At the ML-r2SCAN+rVV10 with HSE06 band edges level, copper (111) bonded to titanium dioxide (110) (brookite structure) shows a barrier height Φ_Bn of 0.41 eV.

At the ML-r2SCAN+rVV10 with HSE06 band edges level, CuAu (101) bonded to Ca-ended calcium zirconate (010) (orthorhombic perovskite structure) shows a barrier height Φ_Bn of 2.45 eV.

According to ML-r2SCAN+rVV10 with HSE06 band edges, cadmium (0001) bonded to Zr-ended calcium zirconate (010) (orthorhombic perovskite structure) has a barrier height Φ_Bn of 2.02 eV.

At the ML-r2SCAN+rVV10 with HSE06 band edges level, Cu3Au (111) bonded to lithium chloride (110) (rock salt structure) shows a barrier height Φ_Bn of 4.08 eV.